# Neural-network predictions for possibly hypothetical materials (not simulated directly)

[ML-r2SCAN+rVV10 with HSE06 band edges] tetragonal ZrRb4Te4 (P4_2/nmc), Te(Rb) center, at the defect's most favorable μ limit (remark: further charges may be stable): defect formation energy at mid-gap = 1.24 eV
[ML-r2SCAN with HSE06 band edges] LiSr2N3H (P4/mbm), O on N's site, in the growth that favours it most (remark: further charges may be stable): defect formation energy at mid-gap = 1.22 eV
[an ML model of the study of a defect (r2SCAN, against HSE06's band edges)] monoclinic LiZn5Ta5O21S (Cc), Ag(i) center (remark: further charges may be stable): formation energy of the defect with the Fermi level at mid-gap, under growth conditions that favour it = 1.71 eV
[ML-r2SCAN+rVV10 with HSE06 band edges] tetragonal Al2TlAgTe4 (I-42m), H(i) center, at the defect's most favorable μ limit (remark: further charges may be stable): defect formation energy at mid-gap = 1.35 eV
[an ML model of the study of a defect (r2SCAN+rVV10, against HSE06's band edges)] cubic ordered CdTe0.75Se0.25 (P-43m), Co(i) center (remark: further charges may be stable): formation energy of the defect with the Fermi level at mid-gap, under growth conditions that favour it = 1.59 eV
[an ML model of the study of a defect (r2SCAN, against HSE06's band edges)] monoclinic NbFeCa2O6 (P2_1/c), H(i) center (remark: further charges may be stable): formation energy of the defect with the Fermi level at mid-gap, under growth conditions that favour it = 0.33 eV
[ML-r2SCAN with HSE06 band edges] BiMgVO5 (P21/c), Mo on V's site, in the growth that favours it most (remark: further charges may be stable): defect formation energy at mid-gap = -0.45 eV
[ML-r2SCAN with HSE06 band edges] LaSiBO5 stillwellite (P3_1), C(O) center, at the defect's most favorable μ limit (remark: further charges may be stable): defect formation energy at mid-gap = 3.66 eV
[ML-r2SCAN with HSE06 band edges] IrF3 (R-3c), Lu on Ir's site, in the growth that favours it most (remark: further charges may be stable): defect formation energy at mid-gap = 0.68 eV
[an ML model of the study of a defect (r2SCAN, against HSE06's band edges, with one trapped carrier's self-interaction removed)] cubic In5CuS8 (F-43m), P(S) center (remark: further charges may be stable): formation energy of the defect with the Fermi level at mid-gap, under growth conditions that favour it = 1.25 eV
[an ML model of the study of a defect (r2SCAN, against HSE06's band edges)] monoclinic MoNbScO7 (Cm), Ag(i) center (remark: further charges may be stable): formation energy of the defect with the Fermi level at mid-gap, under growth conditions that favour it = 0.17 eV
[ML-r2SCAN with HSE06 band edges] triclinic Y3BaGe2Se7S2 (P-1), V(Ba) center, at the defect's most favorable μ limit (remark: further charges may be stable): defect formation energy at mid-gap = 0.99 eV
[an ML model of the study of a defect (r2SCAN, against HSE06's band edges)] tetragonal InCd2AgS4 (I-42m), Cs(i) center (remark: further charges may be stable): formation energy of the defect with the Fermi level at mid-gap, under growth conditions that favour it = 2.42 eV
[ML-r2SCAN with HSE06 band edges] monoclinic Y2GeS5 (P2_1/c), S(Y) center, at the defect's most favorable μ limit (remark: further charges may be stable): defect formation energy at mid-gap = 1.54 eV
[an ML model of the study of a defect (r2SCAN+rVV10, against HSE06's band edges)] orthorhombic MnHg2Te2S (Cmc2_1), Mn(i) center (remark: further charges may be stable): formation energy of the defect with the Fermi level at mid-gap, under growth conditions that favour it = 0.91 eV
[an ML model of the study of a defect (r2SCAN+rVV10, against HSE06's band edges)] cubic SrS (Fm-3m), H(i) center (remark: further charges may be stable): formation energy of the defect with the Fermi level at mid-gap, under growth conditions that favour it = 1.81 eV
[an ML model of the study of a defect (r2SCAN, against HSE06's band edges)] tetragonal ordered Cd0.5Zn0.5S (P-4m2), Mn(Cd) center (remark: further charges may be stable): formation energy of the defect with the Fermi level at mid-gap, under growth conditions that favour it = -0.12 eV
[ML-r2SCAN with HSE06 band edges] MgZnMo3O8 (P63mc), Sn on Mg's site, in the growth that favours it most (remark: further charges may be stable): defect formation energy at mid-gap = 0.71 eV
[ML-r2SCAN+rVV10 with HSE06 band edges] orthorhombic ZnSiSe2 (Pnma), Hg(i) center, at the defect's most favorable μ limit (remark: further charges may be stable): defect formation energy at mid-gap = 1.78 eV
[ML-r2SCAN+rVV10 with HSE06 band edges] monoclinic HfRb2Te3 (P2_1/c), F(Te) center, at the defect's most favorable μ limit (remark: further charges may be stable): defect formation energy at mid-gap = 0.53 eV
[an ML model of the study of a defect (r2SCAN, against HSE06's band edges)] triclinic Ga4Sr3O9 (P-1), H(i) center (remark: further charges may be stable): formation energy of the defect with the Fermi level at mid-gap, under growth conditions that favour it = 0.14 eV
[an ML model of the study of a defect (r2SCAN, against HSE06's band edges)] triclinic Ba3Ag3P2S8 (P1), Cl(i) center (remark: further charges may be stable): formation energy of the defect with the Fermi level at mid-gap, under growth conditions that favour it = 1.17 eV
[ML-r2SCAN with HSE06 band edges] NbRuSb (F-43m), N on Sb's site, in the growth that favours it most (remark: further charges may be stable): defect formation energy at mid-gap = 6.51 eV
[ML-r2SCAN with HSE06 band edges] tetragonal ordered Hf0.75Zr0.25O2 (I-42m), La(Zr) center, at the defect's most favorable μ limit (remark: further charges may be stable): defect formation energy at mid-gap = 0.23 eV